Machine-learning estimates, not calculations

The oxygen–iron complex (O_i–Fe_Zr) in monoclinic ZrO2 was studied in estimated DFT-HSE06 (remark: shallow levels aren't counted), where its transition level below conduction band (0/-1) equals 3.7 eV.

Within estimated DFT-HSE06, the nitrogen–yttrium complex (N_i–Y_Sr) in tetragonal SrTiO3 (I4/mcm) is found to have a binding energy (positive if they attract) (between neutral defects) of 1.32 eV.

Within estimated DFT-HSE06, the tin–lanthanum complex (Sn_Al–La_Al) in sapphire (Al2O3) (remark: shallow levels aren't counted) is found to have a transition level above valence band (+2/+1) of 0.47 eV.

The strontium–gallium complex (Sr_Sn–Ga_Sn) in tetragonal rutile SnO2 was studied in estimated DFT-HSE06 (remark: shallow levels aren't counted), where its transition level above valence band (0/-1) equals 0.98 eV.

Within surrogate DFT-HSE06, the vacancy–strontium complex (V_Ga–Sr_Ga) in hexagonal GaN (remark: shallow levels aren't counted) is found to have a transition level below conduction band (-3/-4) of 0.34 eV.

Within surrogate DFT-r2SCAN, interstitial oxygen (O_i) diffusion in C (Fd-3m) (diamond-cubic, neutral) is found to have a migration barrier of 3.55 eV.

Within estimated DFT-HSE06, the yttrium–manganese complex (Y_Al–Mn_Al) in 2H-AlN is found to have a binding energy (positive if they attract) (Mn_Al(+1) + Y_Al(0) → Mn_Al–Y_Al(+1)) of 0.22 eV.

The nitrogen–vacancy complex (N_i–V_O) in cuprite Cu2O was studied in surrogate DFT-HSE06 (remark: shallow levels aren't counted), where its transition level above valence band (0/-1) equals 1.1 eV.

Within ML-estimated DFT-HSE06, the cobalt–chlorine complex (Co_i–Cl_P) in cubic GaP is found to have a binding energy (positive if they attract) (Cl_P(+1) + Co_i(+1) → Cl_P–Co_i(+2)) of -0.15 eV.

Within ML-predicted DFT-r2SCAN, interstitial manganese (Mn_i) diffusion in HfSiO4 (I41/amd) (zircon-type, +2 charge state) is found to have a migration barrier of 0.45 eV.

P on Hf's site next to Re on Hf's site in HfO2 (Pca21) was studied in ML-DFT-HSE06 (remark: shallow levels aren't counted), where its transition level above valence band (-4/-5) equals 5.46 eV.

Within estimated DFT-HSE06, Y on Mo's site next to interstitial O in 2H-MoS2 (P63/mmc) is found to have a binding energy (positive if they attract) (Y_Mo(-1) + O_i(0) + h⁺ → Y_Mo–O_i(0)) of 0.47 eV.

Within estimated DFT-r2SCAN, interstitial hafnium (Hf_i) diffusion in CdTe (F-43m) (zinc-blende, +2 charge state) is found to have a migration barrier of 1.02 eV.

Within ML-estimated DFT-HSE06, interstitial vanadium complexed with a tungsten substitutional on titanium in anatase (TiO2) is found to have a binding energy (positive if they attract) (W_Ti(0) + vanadium_i(0) → W_Ti–vanadium_i(0)) of 0.42 eV.

Within ML-predicted DFT-HSE06, the strontium–silicon complex (Sr_Si–Si_N) in β-Si3N4 (P63/m) (remark: shallow levels aren't counted) is found to have a transition level above valence band (0/-1) of 2.89 eV.

Within ML-estimated DFT-HSE06, selenium-vacancy-assisted migration of selenium-site sulfur in ZnSe (F-43m) (zinc-blende, +2 charge state) is found to have a migration barrier of 1.51 eV.